Within ML-DFT (r2SCAN), HfTaCo(001) surface (P4/mbm, no. 127) is found to have a work function of 4.03 eV.